# Neural-network predictions for known or invented materials

According to ML-r2SCAN, calcium zinc germanide (Ca2Zn2Ge3) (space group Cmcm) has a plasma frequency of 2.69 eV.

According to ML-r2SCAN, Cu8NpSe8 (space group Fm-3m) has a plasma frequency of 2.21 eV.

According to ML-r2SCAN, lead tin oxide (Pb2SnO6) (space group Pca2_1) has a plasma frequency of 0.68 eV.

According to ML-r2SCAN, Yb5Sn3 intermetallic (space group I4/mcm) has a plasma frequency of 1.34 eV.